Surrogate-model predictions

We ran ML-predicted DFT-HSE06 on interstitial Ru (Ru_i) diffusion in monoclinic Al2O3 (alumina) (space group C2/m, no. 12) (θ-phase, q=0) and found that its migration barrier is 0.67 eV.
We ran ML-estimated DFT-HSE06 on the N self-interstitial neighboring the Ga self-interstitial (N_i–Ga_i) in GaN (gallium nitride) (remark: shallow levels aren't counted) and found that its transition level above valence band (+3/+2) is 0.34 eV.
We ran surrogate DFT-HSE06 on the K interstitial neighboring substitutional C on the O site (K_i–C_O) in baddeleyite-type hafnium oxide (remark: shallow levels aren't counted) and found that its transition level below conduction band (+2/0) is 2.97 eV.
When Au on Si's site next to interstitial vanadium (V, which isn't a vacancy) in 4H-SiC (space group P63mc) is calculated with surrogate DFT-HSE06 (remark: shallow levels aren't counted), the transition level above valence band (+2/+1) is 0.44 eV.
When substitutional P on the Ga site neighboring substitutional Li on the Ga site (PGa–LiGa) in beta-gallium oxide is calculated with ML-estimated DFT-HSE06, the binding energy (positive if they attract) (Li_Ga(-1) + P_Ga(+2) → Li_Ga–P_Ga(+1)) is 1.36 eV.